ML-DFT-r2SCAN gives Al4La6Rh13 (Im-3m) a small-sphere absorption in water over the 400–700 nm range of 14 μm²/μm³.
ML-DFT-r2SCAN predicts that Al18Au6Hf9V4 (C2/m) has a small-sphere absorption in water over the 400–700 nm range of 13 μm²/μm³.
ML-DFT-r2SCAN predicts that Al7Co9PdSb4 (I4/mcm) has a small-sphere absorption in water over the 400–700 nm range of 14 μm²/μm³.
ML-DFT-r2SCAN predicts that AsAuC (P-3) has a small-sphere absorption in water over the 400–700 nm range of 14 μm²/μm³.
ML-DFT-r2SCAN gives CdMn2Nb (P4/mmm) a small-sphere absorption in water over the 400–700 nm range of 12 μm²/μm³.
ML-DFT-r2SCAN predicts that CaP2Rh5 (P4/mmm) has a small-sphere absorption in water over the 400–700 nm range of 16 μm²/μm³.
ML-DFT-r2SCAN gives Cr15Mo5Pd4Pt4Rh12 (R-3) a small-sphere absorption in water over the 400–700 nm range of 10 μm²/μm³.
ML-r²SCAN+rVV10 predicts that BiLa8S4Se3 (R-3m) has a small-sphere absorption in water over the 400–700 nm range of 22 μm²/μm³.
ML-DFT-r2SCAN predicts that Mg2Pd3Sr3 (Cm) has a small-sphere absorption in water over the 400–700 nm range of 34 μm²/μm³.
ML-DFT-r2SCAN gives TaAl3ZnNi2Rh (C2/m) a small-sphere absorption in water over the 400–700 nm range of 14 μm²/μm³.
ML-DFT-r2SCAN gives MnNb2OSc (P4/mmm) a small-sphere absorption in water over the 400–700 nm range of 13 μm²/μm³.
ML-DFT-r2SCAN gives La2Sn8Zn (P4/mmm) a small-sphere absorption in water over the 400–700 nm range of 13 μm²/μm³.
ML-DFT-r2SCAN predicts that AuCu12Pd5Pt10Rb2 (Cm) has a small-sphere absorption in water over the 400–700 nm range of 18 μm²/μm³.
ML-DFT-r2SCAN predicts that YCo2Ge (Pmmn) has a small-sphere absorption in water over the 400–700 nm range of 18 μm²/μm³.
ML-DFT-r2SCAN predicts that VN (vanadium(III) nitride) (Fm-3m) has a small-sphere absorption in water over the 400–700 nm range of 21 μm²/μm³.
ML-DFT-r2SCAN gives USc3C3 (P63/mmc) a small-sphere absorption in water over the 400–700 nm range of 15 μm²/μm³.
ML-DFT-r2SCAN predicts that Ag6Ga2Ti (Immm) has a small-sphere absorption in water over the 400–700 nm range of 15 μm²/μm³.
ML-DFT-r2SCAN gives Ca3Co3Mg9Nb2Pd2 (I4mm) a small-sphere absorption in water over the 400–700 nm range of 18 μm²/μm³.
ML-DFT-r2SCAN gives Cu2In2SbSc5Y (P-6m2) a small-sphere absorption in water over the 400–700 nm range of 19 μm²/μm³.
ML-DFT-r2SCAN predicts that AlAuV6 (P-3m1) has a small-sphere absorption in water over the 400–700 nm range of 11 μm²/μm³.
ML-DFT-r2SCAN predicts that Al6Li5Nb5Si4 (P4/mmm) has a small-sphere absorption in water over the 400–700 nm range of 12 μm²/μm³.
ML-DFT-r2SCAN gives Ag4AlSr2Ti3 (P-4m2) a small-sphere absorption in water over the 400–700 nm range of 25 μm²/μm³.
ML-DFT-r2SCAN predicts that CaMgAg4In2 (R-3m) has a small-sphere absorption in water over the 400–700 nm range of 18 μm²/μm³.
ML-DFT-r2SCAN predicts that AlCNbZr (P-6m2) has a small-sphere absorption in water over the 400–700 nm range of 13 μm²/μm³.
ML-DFT-r2SCAN gives Au3Sr3Zn8 (R3) a small-sphere absorption in water over the 400–700 nm range of 21 μm²/μm³.
ML-DFT-r2SCAN gives Fe3Cu2Ag3 (Immm) a small-sphere absorption in water over the 400–700 nm range of 21 μm²/μm³.
ML-DFT-r2SCAN predicts that Y3Pt2Mn4 (C2/m) has a small-sphere absorption in water over the 400–700 nm range of 18 μm²/μm³.
ML-DFT-r2SCAN gives Pd2RhSi2 (Cmmm) a small-sphere absorption in water over the 400–700 nm range of 15 μm²/μm³.
ML-DFT-r2SCAN gives Mg8ZnPt2Au13 (P4/mmm) a small-sphere absorption in water over the 400–700 nm range of 18 μm²/μm³.
ML-DFT-r2SCAN gives GaNdSi (Pnma) a small-sphere absorption in water over the 400–700 nm range of 14 μm²/μm³.
ML-DFT-r2SCAN gives Nb3Ni (Fm-3m) a small-sphere absorption in water over the 400–700 nm range of 11 μm²/μm³.
ML-DFT-r2SCAN gives ThMg3In4Ni4 (P-3m1) a small-sphere absorption in water over the 400–700 nm range of 16 μm²/μm³.